Estimated by a model fitted to DFT

orthorhombic HfO2 (space group Pca2_1), W-Si pair (W(Hf)–Si(Hf)) | surrogate HSE (remark: shallow levels aren't counted) | (5−/6−) defect level above the top of the valence band: 5.68 eV